{"compound": "GaP/GaP₀.₇₅As₀.₂₅ heterojunction, coherently strained to (001)-oriented In₀.₃₇₅Al₀.₆₂₅P", "method": "ML-HSE06 with spin–orbit coupling", "remark": "this method failed a lab check", "VBO (GaP relative to GaAs₀.₂₅P₀.₇₅) [eV]": -0.09}
{"compound": "Mg3Ga10Ge3As16", "space_group": "P-43n", "method": "ML-r2SCAN meta-GGA", "shear modulus μ [GPa]": 39.0}
{"compound": "Zn₄ReAg", "space_group": "Cmmm", "system": "(131)-oriented surface", "method": "ML-r2SCAN meta-GGA", "surface energy [J/m^2]": 1.28}
{"compound": "Zn₇ZrGe₇O₂₃", "space_group": "P4₁", "method": "ML-r2SCAN meta-GGA", "enthalpy of formation [eV per atom]": -1.89}
{"compound": "InPt₂Ac", "space_group": "P6₃/mmc", "method": "ML-r2SCAN meta-GGA", "free-carrier plasma frequency [eV]": 4.87}
{"compound": "amorphous Al₂O₃/CaY interface", "method": "ML-r2SCAN meta-GGA", "remark": "a learned potential made the glass; this method failed a lab check", "gate electrode EWF [eV]": 3.28}
{"compound": "Mo(111) contact to 1L Sb₂Te₃", "method": "ML-r2SCAN+rVV10", "unrelaxed work of separation W_sep [J/m^2]": 3.24}
{"compound": "Ga₀.₈₁₂₅In₀.₁₈₇₅P/GaP₀.₈₇₅As₀.₁₂₅ heterojunction, coherently strained to (110)-oriented GaAs", "method": "ML-HSE06 with spin–orbit coupling", "remark": "this method failed a lab check", "VBO (In₀.₁₈₇₅Ga₀.₈₁₂₅P relative to GaAs₀.₁₂₅P₀.₈₇₅) [eV]": -0.11}
{"compound": "Ga₃MnY", "space_group": "I4mm", "method": "ML-r2SCAN meta-GGA", "free-carrier plasma frequency [eV]": 3.54}
{"compound": "Mg5SrLa2Fe4O15", "space_group": "Cc", "method": "ML-r2SCAN+U", "m_e* [m_e]": 18.5}
{"compound": "CuSr₂Te₃", "space_group": "Pmma", "method": "ML-r2SCAN meta-GGA", "estimated VBM–CBM gap [eV]": 0.00}
{"compound": "cubic K₂PdCl₆(100)/monoclinic Pb₂O₃(10-2)", "method": "ML-r2SCAN+rVV10 with HSE06 band edges", "VBO (K₂PdCl₆ relative to Pb₂O₃) [eV]": -0.77}
{"compound": "ZrC₂N₄", "space_group": "Pbcn", "system": "H in an interstitial position", "method": "ML-DD-RSH-CAM", "remark": "further charges may be stable", "trap level E_t − E_v (0/-) [eV]": 3.74}
{"compound": "Cu₂AgPSe₄", "space_group": "I-42m", "system": "Li on the Cu site", "method": "ML-r2SCAN with HSE06 band edges", "remark": "further charges may be stable", "trap level E_t − E_v (+/0) [eV]": 0.01}
{"compound": "InAlP2", "space_group": "R3m", "system": "P on Al's site", "method": "ML-r2SCAN with HSE06 band edges", "remark": "further charges may be stable", "trap level E_t − E_v (0/-) [eV]": 1.90}
{"compound": "TaCuLi₂Te₄", "space_group": "P-42m", "method": "ML-r2SCAN meta-GGA", "enthalpy of formation [eV per atom]": -0.63}
{"compound": "Sc6Sb2Se", "space_group": "C2/m", "method": "ML-r2SCAN meta-GGA", "bulk modulus K [GPa]": 76}
{"compound": "CrCa₄N₄", "space_group": "Pnma", "method": "ML-r2SCAN meta-GGA", "hole effective mass [m_e]": 4.3}
{"compound": "amorphous In oxynitride with 43% N", "method": "ML-r2SCAN meta-GGA", "remark": "a learned potential made the glass", "ε(0)": 19.3}
{"compound": "AlSc₂B₆", "space_group": "P6/mmm", "system": "(10-11)-oriented surface", "method": "an ML model of the study of adsorption in HSE06 (starting from r2SCAN's structures)", "HSE06 adsorption energy of N [eV]": -1.60}
{"compound": "Y5HoN6", "space_group": "C2/m", "method": "ML-r2SCAN meta-GGA", "shear modulus μ [GPa]": 131}
{"compound": "AgSb on amorphous HfO2", "method": "ML-r2SCAN meta-GGA", "remark": "a learned potential made the glass; this method failed a lab check", "gate electrode EWF [eV]": 4.43}
{"compound": "amorphous HfO₂/Zr₃Be interface", "method": "ML-r2SCAN meta-GGA", "remark": "a learned potential made the glass", "unrelaxed work of separation [J/m^2]": 3.67}
{"compound": "perovskite KMgH₃(110)/cubic ZnAl₂O₄(110) junction", "method": "ML-r2SCAN+rVV10", "remark": "this method failed a lab check", "ideal work of separation [J/m^2]": 2.26}